Values estimated by a neural network for known or invented materials.

[ML-r2SCAN+rVV10] BaAg2SiTe2Se2 (C2): max. phonon frequency = 428 1/cm
[ML-r2SCAN] CaLa2O4 (Fd-3m): max. phonon frequency = 541 1/cm
[ML-r2SCAN] MnWN2 (Pbcm): max. phonon frequency = 760 1/cm
[ML-r2SCAN+U] AgSc(CO3)2 (R-3): max. phonon frequency = 1578 1/cm
[ML-r2SCAN] Na3LiSc3InS8 (P21/c): max. phonon frequency = 376 1/cm
[ML-r2SCAN] alpha-Ti3AlC2: max. phonon frequency = 707 1/cm
[ML-r2SCAN] BaFe12O6 (R-3m): max. phonon frequency = 609 1/cm
[ML-r2SCAN+rVV10] LiCdInS3 (Cm): max. phonon frequency = 413 1/cm
[ML-r2SCAN] Tl2InAlF6 (Pmn21): max. phonon frequency = 666 1/cm
[ML-r2SCAN+rVV10] SrBrI (P4/nmm): max. phonon frequency = 172 1/cm
[ML-r2SCAN] Hf6Pd7Al16 (Fm-3m): max. phonon frequency = 395 1/cm
[ML-r2SCAN+U] SrCo8B4O16 (Pmmn): max. phonon frequency = 1310 1/cm